Surrogate-model predictions

α-quartz SiO2, Cr_i interstitial next to a F_i interstitial
functional: surrogate HSE06
remark: shallow levels aren't counted
thermodynamic 0/-1 level above the valence band: 5.94 eV

wurtzite GaN, nearest-neighbor pair of interstitial Be and a missing Ga atom
functional: ML-predicted HSE06
remark: shallow levels aren't counted
ε(0/-1) referenced to the valence band edge: 1.52 eV

C-type Sc2O3, B substituting for Sc paired with the Cr_i defect at nearest-neighbour distance
functional: estimated HSE06
remark: shallow levels aren't counted
position of the +2/+1 level above the VBM: 3.08 eV

monoclinic ZrO2, Li on Zr's site next to interstitial F
functional: ML-HSE06
remark: shallow levels aren't counted
energy of the -2/-4 transition above the valence band top: 2.44 eV

alpha-SnO (P4/nmm), C_Sn-Si_Sn pair
functional: surrogate HSE06
remark: shallow levels aren't counted
+2/0 charge-state transition energy above the VBM: 0.29 eV

HfO2 (Pca21), nearest-neighbour configuration of substitutional Ti on the Hf site and substitutional Li on the Hf site
functional: ML-HSE06
remark: shallow levels aren't counted
transition level above valence band (+1/0): 0.74 eV

cassiterite (SnO2), iron atom occupying a tin site paired with a H_i interstitial
functional: ML-estimated HSE06
remark: shallow levels aren't counted
thermodynamic charge transition level (+2/+1) from the valence band: 0.48 eV

α-Al2O3, C on O's site next to Li on Al's site
functional: surrogate HSE06
remark: shallow levels aren't counted
0/-2 level relative to the VBM: 4.1 eV

3C-SiC (F-43m), Ga-on-C substitution and a vacant C site side by side
functional: estimated HSE06
remark: shallow levels aren't counted
transition level above valence band (0/-1): 2.1 eV

zinc-blende GaAs, substitutional Lu on the Ga sublattice next to Ti at a Ga site
functional: ML-predicted HSE06
remark: shallow levels aren't counted
location of ε(+1/0) above the valence band edge: 0.7 eV

MgO (Fm-3m), As_O-Be_i pair
functional: ML-estimated HSE06
remark: shallow levels aren't counted
transition level above valence band (+4/+3): 0.53 eV

bixbyite In2O3 (Ia-3), 1NN complex of the S-on-O substitution with a single N atom replacing O
functional: surrogate HSE06
remark: shallow levels aren't counted
transition level above valence band (+1/-1): 2.43 eV